These calculated values have been blurred a little, so none is exact

m-HfO2, Mg on Hf's site next to N on O's site
functional: approximate HSE06
remark: Mg_Hf–N_O(+3) has rearranged away from the named sites
transition level above valence band (+3/+2): 1.1 eV